C5H6Cl2N2 in Cmce by ML-r²SCAN with spin–orbit coupling => valence-band linear Rashba/Dresselhaus spin-splitting coefficient 0.0000 eV Å
AlPb4C2Cl7O4 in P1 by ML-r²SCAN with spin–orbit coupling => valence-band linear Rashba/Dresselhaus spin-splitting coefficient 0.1224 eV Å
PaSr₂Cs₃Se₆ in C2/m, No. 12 by ML-r²SCAN with spin–orbit coupling => valence-band linear Rashba/Dresselhaus spin-splitting coefficient 0.0000 eV Å
Rb₂ThAs₂O₈ in P2₁/c, No. 14 by ML-r²SCAN with spin–orbit coupling => valence-band linear Rashba/Dresselhaus spin-splitting coefficient 0.0000 eV Å
Sc₂Si₂O₇ (scandium pyrosilicate) in C2/m, No. 12 by ML-r²SCAN with spin–orbit coupling => valence-band linear Rashba/Dresselhaus spin-splitting coefficient 0.0000 eV Å
Sm4Ir4Se9S3 in P-3 by ML-r²SCAN with spin–orbit coupling => valence-band linear Rashba/Dresselhaus spin-splitting coefficient 0.0000 eV Å
Y₃LiNa₂Te₃Se₃ in C2/m, No. 12 by ML-r²SCAN with spin–orbit coupling => valence-band linear Rashba/Dresselhaus spin-splitting coefficient 0.0000 eV Å
MgAl12Si4O27 in P-3 by ML-r²SCAN with spin–orbit coupling => valence-band linear Rashba/Dresselhaus spin-splitting coefficient 0.0000 eV Å
NaH₅P₂O₆ in C2/c, No. 15 by ML-r²SCAN with spin–orbit coupling => valence-band linear Rashba/Dresselhaus spin-splitting coefficient 0.0000 eV Å
Cs2MnF4 in P21/m by ML-r²SCAN with spin–orbit coupling => valence-band linear Rashba/Dresselhaus spin-splitting coefficient 0.0000 eV Å
Fr2Cs4Sr3Cl12 in Pbam by ML-r²SCAN with spin–orbit coupling => valence-band linear Rashba/Dresselhaus spin-splitting coefficient 0.0000 eV Å
MgGa2Te2Se2 in P1 by ML-r²SCAN with spin–orbit coupling => valence-band linear Rashba/Dresselhaus spin-splitting coefficient 0.2454 eV Å
Cs2Mg3Br8 in P212121 by ML-r²SCAN with spin–orbit coupling => valence-band linear Rashba/Dresselhaus spin-splitting coefficient 0.0950 eV Å
PoOF2 in I-4m2 by ML-r²SCAN with spin–orbit coupling => valence-band linear Rashba/Dresselhaus spin-splitting coefficient 0.2100 eV Å
La₂Te₂O in Cmc2₁, No. 36 by ML-r²SCAN with spin–orbit coupling => valence-band linear Rashba/Dresselhaus spin-splitting coefficient 0.2030 eV Å
Sr₃GeSi₂O₉ in C2/c, No. 15 by ML-r²SCAN with spin–orbit coupling => valence-band linear Rashba/Dresselhaus spin-splitting coefficient 0.0000 eV Å
ZrInRbBr₆ in P3̄1c, No. 163 by ML-r²SCAN with spin–orbit coupling => valence-band linear Rashba/Dresselhaus spin-splitting coefficient 0.0000 eV Å
SrGa6Se10 in C2 by ML-r²SCAN with spin–orbit coupling => valence-band linear Rashba/Dresselhaus spin-splitting coefficient 0.1200 eV Å
Na₂ScSi₃O₉H in P1̄, No. 2 by ML-r²SCAN with spin–orbit coupling => valence-band linear Rashba/Dresselhaus spin-splitting coefficient 0.0000 eV Å
PdMgO₃ in R3c, No. 161 by ML-r²SCAN with spin–orbit coupling => valence-band linear Rashba/Dresselhaus spin-splitting coefficient 0.1463 eV Å
BaSnS3 in Pnma by ML-r²SCAN with spin–orbit coupling => valence-band linear Rashba/Dresselhaus spin-splitting coefficient 0.0000 eV Å
ZrBa₃F₁₀ in Cmcm, No. 63 by ML-r²SCAN with spin–orbit coupling => valence-band linear Rashba/Dresselhaus spin-splitting coefficient 0.0000 eV Å
Cs₂PdBr₄ (cesium tetrabromopalladate) in P4/mmm, No. 123 by ML-r²SCAN with spin–orbit coupling => valence-band linear Rashba/Dresselhaus spin-splitting coefficient 0.0000 eV Å
Ga₂YGdO₆ in Pmc2₁, No. 26 by ML-r²SCAN with spin–orbit coupling => valence-band linear Rashba/Dresselhaus spin-splitting coefficient 0.0790 eV Å
C₁₄H₁₀N₂OS in Pc, No. 7 by ML-r²SCAN with spin–orbit coupling => valence-band linear Rashba/Dresselhaus spin-splitting coefficient 0.0389 eV Å
SnNaScTe₃ in Cmcm, No. 63 by ML-r²SCAN with spin–orbit coupling => valence-band linear Rashba/Dresselhaus spin-splitting coefficient 0.0000 eV Å
Li3AgTe2 in Ibam by ML-r²SCAN with spin–orbit coupling => valence-band linear Rashba/Dresselhaus spin-splitting coefficient 0.0000 eV Å
Al₂Rb₃Cs₃P₄ in I4̄m2, No. 119 by ML-r²SCAN with spin–orbit coupling => valence-band linear Rashba/Dresselhaus spin-splitting coefficient 0.0713 eV Å
Ba₂Li₂O₃ in C2/m, No. 12 by ML-r²SCAN with spin–orbit coupling => valence-band linear Rashba/Dresselhaus spin-splitting coefficient 0.0000 eV Å
LiNb3O8 in Pmmn by ML-r²SCAN with spin–orbit coupling => valence-band linear Rashba/Dresselhaus spin-splitting coefficient 0.0000 eV Å
Cr₃Ca₃Sr₂O₁₄ in Cmce, No. 64 by ML-r²SCAN with spin–orbit coupling => valence-band linear Rashba/Dresselhaus spin-splitting coefficient 0.0000 eV Å